# ML estimates (not simulated directly)

Crystal & Symmetry & Method & Resistivity times mean free path along best axis [×10⁻¹⁶ Ω m²] \\
\hline
Mn$_3$Sr$_4$Ge$_3$O$_{15}$ & P6$_3$/m & ML-r2SCAN+U & 100 \\
Ga8Cu2Ni2GeRu & Cmmm & ML-r²SCAN & 12 \\
Ba2Ca4La2Ta2Se13 & Cmm2 & ML-r2SCAN+rVV10 & 67 \\
Pd$_8$Si$_2$Cu & C2/m & ML-r²SCAN & 12 \\
IrZnIn4 & C2/m & ML-r²SCAN & 14 \\
Au$_8$CuPt$_2$ & C2/m & ML-r²SCAN & 10 \\
PtNiHf & Amm2 & ML-r²SCAN & 14 \\
LiReNi2 & Pnma & ML-r²SCAN & 11 \\
GaNi$_2$Mg$_5$ & Pbam & ML-r²SCAN & 14 \\
Nb$_6$NaSe$_8$ & P-3 & ML-r²SCAN & 21 \\
Ti$_3$Y$_2$CaSi$_7$ & P6/mmm & ML-r²SCAN & 20 \\
ordered SiAl$_{0.25}$In$_{0.75}$ & P4/mmm & ML-r²SCAN & 10 \\
Sb$_2$MgLa$_4$Al$_3$ & P-4m2 & ML-r²SCAN & 32 \\
AsTi$_2$Au$_2$ & I4/mmm & ML-r²SCAN & 14 \\
Rh$_5$Ni$_{10}$CrLa$_{12}$ & P-1 & ML-r²SCAN & 28 \\
Ni$_3$CoGaTi$_2$Sc & Fmm2 & ML-r²SCAN & 17 \\
InLa$_3$Ge$_6$ & Cmmm & ML-r²SCAN & 18 \\
Mo$_6$Ga$_2$KN$_9$ & P-1 & ML-r²SCAN & 29 \\
Ir$_4$OsNiLi$_2$ & P-31m & ML-r²SCAN & 6.7 \\
Ca$_4$TaSi$_2$Ni$_2$N$_6$ & Pmmm & ML-r²SCAN & 26 \\
Si$_5$Cr$_4$Rh & C2/m & ML-r²SCAN & 20 \\
GaNi$_4$Sc$_2$As$_3$ & P-4m2 & ML-r²SCAN & 13 \\
Ni3Ga & I4/mmm & ML-r²SCAN & 9 \\
Mg6TaIr6 & Fddd & ML-r²SCAN & 15 \\